Every entry in this file is a machine-learned estimate of what the listed functional would return, not a calculated or measured result. Some random noise has been added.

Note on one Sb atom in place of a host Ge atom at the interface of amorphous SiO2 on Ge(001) (remark: an idealized interface; a learned potential made the glass): solute segregation energy (energy with the dopant at its preferred interface site less that with it in the semiconductor) with estimated r2SCAN is about -0.20 eV.
At the estimated r2SCAN level, the segregation energy (minimum dopant energy over interface sites minus its energy within the semiconductor) for a substitutional Bi atom in the interfacial region of Ta2B/Si(111) (remark: an idealized interface) is -1.17 eV.
We report the estimated r2SCAN segregation energy (minimum dopant energy over interface sites minus its energy within the semiconductor) for the B interstitial at the junction of Ta and Si(001) (remark: an idealized interface) as about -3.90 eV.
Estimated r2SCAN predicts the energy of segregation (dopant at the optimal interface site minus dopant in the semiconductor) for the vanadium interstitial at the SiGe(001) face beneath a layer of CaGe (CrB type) (remark: an idealized interface) to be -0.84 eV.
Method: estimated r2SCAN; property: interface segregation energy (lowest-energy interface site minus semiconductor bulk site); structure: a single Te atom replacing Ge in the interfacial region of Lu3Si5 (AlB2 type with ordered vacancies)/Ge(110) (remark: an idealized interface); value: about -2.69 eV.
Applied to an extra Co atom between lattice sites at an interface site in the Ca5Ge3/Si(110) stack (remark: an idealized interface), estimated r2SCAN gives the bulk-to-interface transfer energy (dopant energy at the best interface site minus that in the semiconductor) as -2.5 eV.
Result for one Be atom in place of a host Si atom at the interface of Si(001) with an overlayer of amorphous Si0.9Ge0.1O2 (remark: an idealized interface; a learned potential made the glass), estimated r2SCAN level, segregation energy (negative when the best interface site is more stable than a site inside the semiconductor): -0.97 eV.
The table lists the estimated r2SCAN segregation energy (minimum dopant energy over interface sites minus its energy within the semiconductor) for the Na_i defect at the plane of contact between Eu (bcc) and Si(001) (remark: an idealized interface) as -1.3 eV.
We consider the Bi-on-Si substitution where amorphous Ta0.7Ga0.3O2.2 meets Si(001) (remark: an idealized interface; a learned potential made the glass), for which the estimated r2SCAN energy of segregation (dopant at the optimal interface site minus dopant in the semiconductor) is -0.9 eV.
If you need the interfacial segregation energy for Bi occupying one Si site at the buried interface of TiAl2-covered Si(001) (remark: an idealized interface), estimated r2SCAN gives 0.11 eV.
Based on estimated r2SCAN, the bulk-to-interface segregation energy for interstitial F at the interface that SiGe(110) forms with Mn5Ge3 (Mn5Si3 type) (remark: an idealized interface) is estimated at -1.5 eV.
